Estimated by a model fitted to DFT

1. monoclinic HfO2, nearest-neighbor pair of a Cu_i interstitial and substitutional Ta on the Hf sublattice: ML-HSE06 (remark: shallow levels aren't counted) +1/0 charge-state transition energy above the VBM 4.68 eV